Predictions of a model fitted to DFT for known or invented materials (not simulated directly)

| formula | symmetry | theory | remark | highest phonon wavenumber at q = 0 (without LO–TO splitting) [cm^-1] |
|---|---|---|---|---|
| GaIn$_{3}$Sb$_{4}$ | P-43m, No. 215 | ML-r2SCAN+rVV10 | without LO-TO splitting | 197 |
| Ca$_{2}$Zr$_{7}$O$_{16}$ | R-3, No. 148 | ML-r2SCAN | without LO-TO splitting | 769 |